Neural-network predictions for materials that may not exist.

A C substitutional on N in BeSiN2 (Pna2_1, no. 33) was studied in ML-HSE06 (remark: further charges may be stable), where its (0/−) charge transition level above the VBM equals 1.98 eV.

Within ML-r²SCAN+rVV10 with HSE06 band edges, an interstitial H atom in RbI3 (Pnma, no. 62) (remark: further charges may be stable) is found to have a (0/−) charge transition level above the VBM of 1.29 eV.